A fitted model's guesses for real and hypothetical materials:

With ML-HSE06 hybrid DFT, we obtain for SrAgSb (space group P63/mmc) a high-frequency relative permittivity of 12.0.

Calculations on NdAlO3 (space group R-3c) with ML-r2SCAN meta-GGA yield a r2SCAN electronic dielectric constant of 4.26.

With ML-PBEsol+U, we obtain for rhombohedral Ti4Ge(PO4)6 (space group R3, rhombohedral) a high-frequency relative permittivity of 3.65.

Calculations on orthorhombic Ba3Dy6Mg2Mn3Ni4O23 (space group Pnma, orthorhombic) with ML-PBEsol+U, on the structure from r2SCAN+U yield a high-frequency relative permittivity of 5.91.

With ML-r2SCAN meta-GGA, we obtain for trigonal KGaMo2O8 (space group P-3m1, trigonal) a high-frequency relative permittivity of 2.97.

Calculations on triclinic Rb3GePSe7 (space group P-1, triclinic) with ML-r2SCAN meta-GGA yield a high-frequency relative permittivity of 4.54.

With ML-HSE06 hybrid DFT, we obtain for rhombohedral Sr3(PO4)2 (space group R-3m, rhombohedral) a high-frequency relative permittivity of 2.88.

Calculations on monoclinic TbMoO4Br (space group C2/m, monoclinic) with ML-HSE06 hybrid DFT yield a high-frequency relative permittivity of 3.55.

With ML-r2SCAN meta-GGA, we obtain for monoclinic LaSe2 (space group C2/m, monoclinic) a high-frequency relative permittivity of 7.68.

With ML-HSE06 hybrid DFT, we obtain for orthorhombic SrAl2V2O9 (space group Aea2, orthorhombic) a high-frequency relative permittivity of 2.82.

With ML-r2SCAN meta-GGA, we obtain for hexagonal LuScO3 (space group P63/mmc, hexagonal) a high-frequency relative permittivity of 4.10.

Calculations on monoclinic CsMg2I5 (space group P21/m, monoclinic) with ML-r2SCAN meta-GGA yield a high-frequency relative permittivity of 3.51.